Estimates, from a fitted model

For each compound: ML-estimated bandgap [eV]; ML-estimated Vickers hardness [GPa]; ML-estimated melting point T_m [K]; ML-estimated heat of formation [eV/atom]; ML-estimated Young modulus [GPa]
Ag2Sn(SeO3)2, 2.90 2.65 900 -0.9 62
B2S6W, 1.97 2.68 870 -0.50 27
YTlSe2, 1.54 1.57 1500 -1.5 60
KAg1.92Cu0.08SbS4 [I-42m], 2.17 1.35 870 -0.46 31
Sr2Bi2Te3O2 [P21/c], 0.97 1.70 1200 -1.4 51
V1.5Cr0.5O3, 1.03 14.9 2200 -2.5 220
NdGdSSeO, 2.47 4.01 1900 -2.9 100
Al0.07Ga0.93N, 3.47 15.9 2200 -0.78 280
Tb0.92Gd0.08N, 1.39 12.7 2600 -1.8 260
Ba5Ru2CuGeO12, 1.01 6.8 1600 -2.3 110
Zn0.83Cd0.17Te, 2.11 1.16 1400 -0.58 56
Ga3.25Al0.75CdS7, 3.44 3.69 1300 -1.0 62
Zr0.08NC0.92, 4.14 6.9 900 0.22 58
K9Bi13S23.95O0.05, 1.31 0.90 1100 -0.72 49
Ge0.4Sn0.6S, 1.32 0.96 930 -0.47 48
Ba7Ti6Mn2O21, 2.45 8.0 1800 -3.3 190
K3Ge3As3PdS17, 2.14 1.53 780 -0.55 26
La0.96Y0.04Al3B4O12, 7.26 13.8 1600 -3.2 200
Cs3Sb0.43Al1.57Cl9 [P321, no. 150], 4.15 0.87 690 -2.0 13
CdGaSbS4, 2.37 1.92 1000 -0.65 43
TlFeH2O4, 2.24 4.20 940 -1.1 100
CsHSe, 3.66 0.80 600 -0.8 17
Pt0.85Ge0.15S3, 1.54 3.00 950 -0.31 49
LaCo0.42Ni0.58O3, 0.36 8.5 1800 -2.6 150